Estimates, from a fitted model

Columns: ML-estimated mean atomic volume [Å^3]; ML-estimated formation enthalpy [eV/atom]; ML-estimated Debye temperature [K]
SnH5C2SN6Cl, 12.67 -0.04 248
NbNd₂MoBO₁₀, 12.74 -3.02 395
Rb<sub>3</sub>Y<sub>0.9</sub>Al<sub>0.1</sub>F<sub>6</sub> (rubidium yttrium aluminum fluoride), 20.3 -3.54 248
BeSi<sub>0.74</sub>Ge<sub>0.26</sub>As<sub>2</sub>, 18.91 -0.27 440
Si5AsPH8SO3, 15.24 -0.73 297
CaSrRbH<sub>4</sub> (calcium strontium rubidium hydride), 19.69 -0.52 292
intermetallic Co<sub>2</sub>MoSn<sub>4</sub>, 18.10 -0.08 294
Cs2NaV0.97Ti0.03O4, 19.58 -2.35 243
K<sub>2</sub>CdAg<sub>4</sub>S<sub>4</sub> (potassium cadmium silver sulfide), 23.0 -0.61 204
Y<sub>2</sub>TiInO<sub>6</sub> (yttrium titanium indium oxide), 12.31 -3.27 499
PrNi5ClO11, 11.24 -1.45 465
Cu<sub>2</sub>PH<sub>7</sub>PbO<sub>9</sub>, 9.67 -1.29 372
Ba(CsO)<sub>2</sub>, 27.8 -1.88 149
MnFePO (P4/nmm), 11.78 -1.18 461
C3H7SnClOF, 11.94 -0.52 215
NaLaCO<sub>4</sub>, 13.11 -2.66 396